crystal & theory & remark & work of separation W_sep without relaxation [J m⁻²] \\
\hline
crystalline HfTi on amorphous Al2O3 & ML-r²SCAN & a learned potential made the glass & 4.25 \\